According to ML-r2SCAN with HSE06's shift, glassy Ge22.5Ga7.7Sr6.6O63.2 (remark: a learned potential made the glass; this method failed a lab check) has an estimated band gap energy by the Tauc method of 4.22 eV. At the ML-r2SCAN with HSE06's shift level, glassy La30.3Hf8.1O61.6 (remark: a learned potential made the glass; this method failed a lab check) shows an estimated band gap energy by the Tauc method of 5.10 eV. At the ML-r2SCAN with HSE06's shift level, melt-quenched amorphous 66.7SnO2-23.5In2O3-9.9WO3 (mol%) (remark: a learned potential made the glass; this method failed a lab check) shows an estimated band gap energy by the Tauc method of 2.69 eV. According to ML-r2SCAN with HSE06's shift, glassy Zr18.6W12.7La3.9O32.4N32.4 (remark: a learned potential made the glass; this method failed a lab check) has an estimated band gap energy by the Tauc method of 3.00 eV. At the ML-r2SCAN with HSE06's shift level, amorphous Si31Ti27Zr21Al21 oxide (remark: a learned potential made the glass; this method failed a lab check) shows an estimated band gap energy by the Tauc method of 4.48 eV. At the ML-r2SCAN with HSE06's shift level, glassy indium-germanium-tellurium-selenium (32 at.% In, 10 at.% Ge, 13 at.% Te and 45 at.% Se) (remark: a learned potential made the glass; this method failed a lab check) shows an estimated band gap energy by the Tauc method of 0.99 eV. At the ML-r2SCAN with HSE06's shift level, glassy Sn20.1Zn10.8Si4.5Ga1.9O62.8 (remark: a learned potential made the glass; this method failed a lab check) shows an estimated band gap energy by the Tauc method of 2.54 eV. At the ML-r2SCAN with HSE06's shift level, amorphous Si64Al29Zr7 oxynitride with 6% N (remark: a learned potential made the glass; this method failed a lab check) shows an estimated band gap energy by the Tauc method of 5.48 eV. At the ML-r2SCAN with HSE06's shift level, amorphous Ga26Ge16Se51S7 (remark: a learned potential made the glass; this method failed a lab check) shows an estimated band gap energy by the Tauc method of 1.61 eV. According to ML-r2SCAN with HSE06's shift, glassy tin-arsenic-tellurium (14 at.% Sn, 48 at.% As and 38 at.% Te) (remark: a learned potential made the glass; this method failed a lab check) has an estimated band gap energy by the Tauc method of 0.44 eV. According to ML-r2SCAN with HSE06's shift, glassy Lu34.7Mg12.9O27.2N25.2 (remark: a learned potential made the glass; this method failed a lab check) has an estimated band gap energy by the Tauc method of 3.04 eV. At the ML-r2SCAN with HSE06's shift level, amorphous Si79Co14Mg7 oxynitride with 59% N (remark: a learned potential made the glass; this method failed a lab check) shows an estimated band gap energy by the Tauc method of 3.96 eV. At the ML-r2SCAN with HSE06's shift level, glassy Zr23.3Sc10.1Hf4.1O47.5N15 (remark: a learned potential made the glass; this method failed a lab check) shows an estimated band gap energy by the Tauc method of 3.58 eV. At the ML-r2SCAN with HSE06's shift level, amorphous La54Hf26Zr20 oxide (remark: a learned potential made the glass; this method failed a lab check) shows an estimated band gap energy by the Tauc method of 5.27 eV. According to ML-r2SCAN with HSE06's shift, glassy Ti27.3Ba9.1O63.6 (remark: a learned potential made the glass; this method failed a lab check) has an estimated band gap energy by the Tauc method of 4.29 eV. According to ML-r2SCAN with HSE06's shift, amorphous W75Te17Y8 oxide (remark: a learned potential made the glass; this method failed a lab check) has an estimated band gap energy by the Tauc method of 3.95 eV. At the ML-r2SCAN with HSE06's shift level, glassy germanium-arsenic-selenium (32 at.% Ge, 15 at.% As and 53 at.% Se) (remark: a learned potential made the glass; this method failed a lab check) shows an estimated band gap energy by the Tauc method of 1.27 eV. According to ML-r2SCAN with HSE06's shift, glassy zirconium-tellurium-selenium (10 at.% Zr, 45 at.% Te and 45 at.% Se) (remark: a learned potential made the glass; this method failed a lab check) has an estimated band gap energy by the Tauc method of 0.79 eV. According to ML-r2SCAN with HSE06's shift, amorphous Pb28Ti25La24Si23 oxide (remark: a learned potential made the glass; this method failed a lab check) has an estimated band gap energy by the Tauc method of 3.84 eV. At the ML-r2SCAN with HSE06's shift level, glassy Pb18.9Zr10.7Al8.2Si3.3O59 (remark: a learned potential made the glass; this method failed a lab check) shows an estimated band gap energy by the Tauc method of 3.36 eV. At the ML-r2SCAN with HSE06's shift level, glassy Y26.4Ta9.7O63.9 (remark: a learned potential made the glass; this method failed a lab check) shows an estimated band gap energy by the Tauc method of 5.11 eV. At the ML-r2SCAN with HSE06's shift level, glassy germanium-phosphorus-sulfur (21 at.% Ge, 12 at.% P and 67 at.% S) (remark: a learned potential made the glass; this method failed a lab check) shows an estimated band gap energy by the Tauc method of 2.46 eV. According to ML-r2SCAN with HSE06's shift, glassy germanium-arsenic-antimony-tellurium (8 at.% Ge, 4 at.% As, 15 at.% Sb and 73 at.% Te) (remark: a learned potential made the glass; this method failed a lab check) has an estimated band gap energy by the Tauc method of 0.54 eV. At the ML-r2SCAN with HSE06's shift level, glassy Sn14.5Mg10.2In7.4Ga7O60.9 (remark: a learned potential made the glass; this method failed a lab check) shows an estimated band gap energy by the Tauc method of 2.68 eV.